Surrogate-model predictions

compound	symmetry	case	functional	remark	result
diamond cubic Si	Fd-3m	Ag on Si's site next to Sc on Si's site	estimated HSE	-	E_b for (Ag(Si)-Sc(Si))^• formed from Ag(Si)^• + Sc(Si)^× (positive if bound) 1.68 eV
β-gallium oxide	-	tungsten–yttrium defect pair (W(Ga)–Y(Ga))	ML-predicted HSE	shallow levels aren't counted	(0/+1) charge transition level above the VBM 3.53 eV
2H-aluminum nitride	-	aluminum–manganese defect pair (Al(i)–Mn(i))	ML-HSE	-	E_b for (Al(i)-Mn(i))^••••• formed from Al(i)^••• + Mn(i)^•• (positive if bound) -2.11 eV
ZnS (zinc sulfide)	F-43m	Ga(i) diffusion, zinc-blende, singly positive	ML-predicted HSE	-	migration barrier 1 eV
rhombohedral lanthanum aluminate	-	strontium–chlorine defect pair (Sr(Al)–Cl(i))	surrogate HSE	-	E_b for (Sr(Al)-Cl(i))′′ formed from Sr(Al)′ + Cl(i)′ (positive if bound) 0.4 eV
wurtzite gallium nitride	-	hafnium–beryllium defect pair (Hf(Ga)–Be(i))	ML-predicted HSE	-	E_b for (Hf(Ga)-Be(i))^••• formed from Hf(Ga)^• + Be(i)^•• (positive if bound) -0.89 eV
B3 aluminum arsenide	-	silicon–zirconium defect pair (Si(Al)–Zr(Al))	surrogate HSE	shallow levels aren't counted	(0/+1) charge transition level above the VBM 1.66 eV
m-hafnium oxide	-	scandium–silicon defect pair (Sc(Hf)–Si(O))	ML-predicted HSE	-	E_b for (Sc(Hf)-Si(O))^• formed from Sc(Hf)′ + Si(O)^•• (positive if bound) 1.18 eV